Machine-learning estimates, not calculations

[surrogate DFT-HSE06] 3C-SiC, iron at the carbon position next to oxygen at an interstitial site: binding energy E_b for Fe_C^• + O_i^× ⇌ (Fe_C-O_i)^• (positive = bound) = 0.75 eV